Surrogate-model predictions

cubic Sc2O3 (Ia-3), Cl on O's site next to a vacancy of O by surrogate hybrid DFT (HSE06) -> binding energy Eb (positive = bound) for Cl_O¹⁺ + V_O²⁺ -> (Cl_O–V_O)³⁺ 0.1 eV
w-aluminum nitride, nitrogen-manganese pair (Nᵢ–Mn_Al) by estimated hybrid DFT (HSE06) -> binding energy Eb (positive = bound) for Mn_Al¹⁻ + Nᵢ³⁻ -> (Mn_Al–Nᵢ)⁴⁻ -0.81 eV
calcium fluoride (Fm3̄m, no. 225), fluorine-arsenic pair (Fᵢ–As_F) by ML-predicted hybrid DFT (HSE06) -> binding energy Eb (positive = bound) for As_F¹⁺ + Fᵢ¹⁻ -> (As_F–Fᵢ)⁰ 2.07 eV
CuAu-I ordered InGaAs2 (P-4m2), Mn on In's site next to Sn on Ga's site, an ordered alloy by estimated hybrid DFT (HSE06) -> binding energy Eb (positive = bound) for Fermi level in the middle of the gap 0.29 eV
Si2N2O (Cmc21), N on O's site next to a vacancy of N by ML-predicted hybrid DFT (HSE06) -> binding energy Eb (positive = bound) for neutral pair from neutral constituents 2.22 eV
tetragonal SrTiO3 (I4/mcm), Ga on Ti's site next to interstitial H by ML-predicted hybrid DFT (HSE06) -> binding energy Eb (positive = bound) for Ga_Ti¹⁻ + Hᵢ¹⁺ -> (Ga_Ti–Hᵢ)⁰ 0.1 eV
β-gallium oxide (C2/m, no. 12), gallium-carbon pair (Gaᵢ–C_Ga) by estimated hybrid DFT (HSE06) -> binding energy Eb (positive = bound) for C_Ga¹⁺ + Gaᵢ¹⁺ -> (C_Ga–Gaᵢ)²⁺ 2.61 eV
alpha-quartz SiO2 (P3221), Al on Si's site next to a vacancy of Si by ML-hybrid DFT (HSE06) -> binding energy Eb (positive = bound) for Al_Si¹⁻ + V_Si¹⁻ -> (Al_Si–V_Si)²⁻ 0.69 eV